{"compound": "NiGeO3", "space_group": "Pnma", "system": "at 300 K", "method": "ML-r²SCAN", "lattice thermal conductivity κl in the c direction [W/m-K]": 15.6}
{"compound": "Mg3TeO6", "space_group": "C2", "system": "at 300 K", "method": "ML-r²SCAN", "CV/V [MJ/(m³ K)]": 2.72}
{"compound": "orthorhombic YGaO3", "space_group": "Pnma", "system": "T = 300 K", "method": "ML-r²SCAN", "CV/V [MJ/(m³ K)]": 2.96}
{"compound": "monoclinic YMg5Sb6", "space_group": "P2/m", "method": "ML-r²SCAN", "imaginary part of the interband dielectric function at 5 eV": 8.7}
{"compound": "orthorhombic ScNbF7", "space_group": "Imm2", "method": "ML-r2SCAN+rVV10 and r2SCAN", "hole Fröhlich coupling constant": 10.8}
{"compound": "CoC6O2N6H8", "space_group": "C2/m", "method": "ML-r2SCAN+rVV10", "DOS effective mass md* of the conduction band [m₀]": 12.1}
{"compound": "orthorhombic Ba2AgZn5", "space_group": "Cmcm", "method": "ML-r²SCAN", "estimated Eg^SOC [eV]": 0.00}
{"compound": "BaPt2S3", "space_group": "P41212", "method": "ML-r²SCAN", "reflectance R (hν < Eg)": 0.225}